Estimates from a network trained on simulations:

ML-HSE06+SOC run on In0.375Ga0.625As0.375Sb0.625/Cd0.8125Mg0.1875Se heterojunction on a (110) GaSb substrate (remark: this method failed a lab check) finished: ΔE_v (In0.375Ga0.625As0.375Sb0.625 relative to Cd0.8125Mg0.1875Se) = 1.5 eV
ML-DFT (r2SCAN) run on ReOs (space group P-6m2) finished: bulk modulus K = 367 GPa
ML-RPBE run on LaCoNiIr3 (space group P-6m2), (10-16) surface finished: RPBE adsorption energy of CO = -2.3 eV
ML-hybrid DFT (HSE06) run on Sr4TmLuPa2O12 (space group P-1) (remark: 4f levels left out) finished: estimated band-gap energy = 5.2 eV
ML-DFT (r2SCAN) run on NaLi7I8 (space group Fm-3m), (311) surface finished: surface formation energy = 0.2 J/m²
ML-hybrid DFT (HSE06) run on Hg2GeO4 (space group Fddd), vanadium replacing germanium (remark: further charges may be stable) finished: trap level E_t − E_v (0/+) = 2.2 eV
ML-DFT (r2SCAN) run on MoU15Ge16Si31N (space group P1) finished: elastic shear modulus = 73 GPa
ML-HSEsol run on KCaBrCl4 (space group Pnma) (remark: without LO-TO splitting) finished: highest optical phonon frequency at Γ = 302 1/cm
ML-hybrid DFT (HSE06) run on Mg3Fe3(AsO4)4 (space group P21/c) finished: static dielectric constant κ = 8
ML-DFT (r2SCAN) run on La3Y13Tl3S10 (space group P63mc), (10-10) surface finished: surface formation energy = 0.9 J/m²
ML-DFT (r2SCAN) run on SrCo2P2 (space group I4/mmm), (101) surface finished: work function = 4.4 eV
ML-DFT (r2SCAN) run on Ac7InGa7N15 (space group P-1) finished: elastic shear modulus = 58 GPa